Estimated by a model fitted to DFT

{"formula": "aluminum nitride", "sg": "P63mc, hexagonal", "case": "diffusion of interstitial Ti, wurtzite, q = +4", "xc": "ML-predicted DFT-r2SCAN", "migration barrier [eV]": 2}
{"formula": "IGZO", "sg": "P2/m, monoclinic", "case": "Fe–Y defect pair (Fe_i–Y_Zn), ordered arrangement of the alloy atoms", "xc": "estimated DFT-HSE06", "complex binding energy for Fermi energy at mid-gap (positive means attraction) [eV]": -0.45}
{"formula": "bixbyite indium oxide", "case": "Zr–Li defect pair (Zr_In–Li_In)", "xc": "ML-estimated DFT-HSE06", "remark": "shallow levels aren't counted", "charge-state transition level (2+/+) referenced to the VBM [eV]": 0.31}
{"formula": "α-alumina", "case": "Fe–Na defect pair (Fe_i–Na_Al)", "xc": "estimated DFT-HSE06", "complex binding energy for (Na_Al-Fe_i)^• from Na_Al′′ + Fe_i^••• (positive means attraction) [eV]": 3.24}
{"formula": "gallium nitride", "sg": "P63mc, hexagonal", "case": "diffusion of interstitial Ta, wurtzite, q = 0", "xc": "ML-DFT-r2SCAN", "migration barrier [eV]": 1.23}
{"formula": "gallium phosphide", "sg": "F-43m, cubic", "case": "diffusion of interstitial As, zinc-blende, q = +3", "xc": "ML-predicted DFT-r2SCAN", "migration barrier [eV]": 1.54}
{"formula": "c-silicon", "case": "Cr–P defect pair (Cr_i–P_Si)", "xc": "ML-DFT-HSE06", "complex binding energy for neutral defects (positive means attraction) [eV]": 0.16}
{"formula": "2H-WS2", "sg": "P63/mmc", "case": "As on S's site next to a vacancy of S", "xc": "ML-estimated DFT-HSE06", "complex binding energy for (As_S-Vac_S)^• from As_S^× + Vac_S^× + h⁺ (positive means attraction) [eV]": 0.39}
{"formula": "hafnium oxide", "sg": "Pca21, orthorhombic", "case": "S–Lu defect pair (S_O–Lu_Hf)", "xc": "ML-estimated DFT-HSE06", "remark": "shallow levels aren't counted", "charge-state transition level (+/−) referenced to the VBM [eV]": 2.24}
{"formula": "boron arsenide", "sg": "F-43m, cubic", "case": "diffusion of interstitial Cr, zinc-blende, q = +2", "xc": "ML-predicted DFT-r2SCAN", "migration barrier [eV]": 2.18}
{"formula": "wurtzite zinc oxide", "case": "Se–C defect pair (Se_O–C_O)", "xc": "surrogate DFT-HSE06", "complex binding energy for (C_O-Se_O)^× from C_O^× + Se_O^× (positive means attraction) [eV]": 0.52}
{"formula": "cubic yttrium oxide", "case": "vacancy–Fe defect pair (Vac_Y–Fe_Y)", "xc": "ML-estimated DFT-HSE06", "complex binding energy for (Fe_Y-Vac_Y)′′′ from Fe_Y^× + Vac_Y′′′ (positive means attraction) [eV]": 0.34}
{"formula": "sinoite (disilicon dinitride oxide)", "case": "Re–Cu defect pair (Re_Si–Cu_Si)", "xc": "surrogate DFT-HSE06", "complex binding energy for neutral defects (positive means attraction) [eV]": 3.78}
{"formula": "2H-MoS2", "sg": "P63/mmc", "case": "Nb on Mo's site next to Ta on Mo's site", "xc": "estimated DFT-HSE06", "complex binding energy for (Nb_Mo-Ta_Mo)′′ from Nb_Mo′ + Ta_Mo′ (positive means attraction) [eV]": -0.58}
{"formula": "wurtzite beryllium oxide", "case": "Hf–Fe defect pair (Hf_Be–Fe_Be)", "xc": "ML-estimated DFT-HSE06", "complex binding energy for (Fe_Be-Hf_Be)′′′′ from Fe_Be′′ + Hf_Be′′ (positive means attraction) [eV]": 0.17}
{"formula": "HZO", "sg": "Pc, monoclinic", "case": "diffusion of interstitial P, ordered ferroelectric, q = +3", "xc": "ML-predicted DFT-r2SCAN", "migration barrier [eV]": 1.41}
{"formula": "anatase TiO2", "sg": "I41/amd", "case": "Ga on Ti's site next to Se on O's site", "xc": "ML-estimated DFT-HSE06", "complex binding energy for neutral defects (positive means attraction) [eV]": 1.42}
{"formula": "rhombohedral perovskite lanthanum aluminate", "case": "Nb–Cd defect pair (Nb_Al–Cd_Al)", "xc": "ML-estimated DFT-HSE06", "complex binding energy for (Cd_Al-Nb_Al)′ from Cd_Al′ + Nb_Al^× (positive means attraction) [eV]": 0.15}
{"formula": "zinc-blende SiGe", "sg": "F-43m, cubic", "case": "O–Cd defect pair (O_i–Cd_Si), ordered arrangement of the alloy atoms", "xc": "estimated DFT-HSE06", "complex binding energy for Fermi energy at mid-gap (positive means attraction) [eV]": 0.13}
{"formula": "hexagonal La2O3", "sg": "P-3m1", "case": "interstitial C next to interstitial vanadium (V, which isn't a vacancy)", "xc": "ML-predicted DFT-HSE06", "complex binding energy for (C_i-vanadium_i)^••••••• from C_i^•••• + vanadium_i^••• (positive means attraction) [eV]": -1.28}
{"formula": "β-Ga2O3", "sg": "C2/m", "case": "P on Ga's site next to interstitial Ga", "xc": "ML-DFT-HSE06", "complex binding energy for neutral defects (positive means attraction) [eV]": 1.63}
{"formula": "tungsten", "sg": "Im-3m, cubic", "case": "diffusion of the Cl_W-Vac_W complex, bcc", "xc": "ML-predicted DFT-r2SCAN", "migration barrier [eV]": 1.83}
{"formula": "monoclinic zirconia", "case": "W–Ta defect pair (W_Zr–Ta_Zr)", "xc": "estimated DFT-HSE06", "complex binding energy for (Ta_Zr-W_Zr)^•• from Ta_Zr^• + W_Zr^• (positive means attraction) [eV]": -0.08}
{"formula": "3C-SiC", "sg": "F-43m", "case": "B on C's site next to interstitial N", "xc": "ML-DFT-HSE06", "remark": "shallow levels aren't counted", "charge-state transition level (2+/+) referenced to the VBM [eV]": 0.94}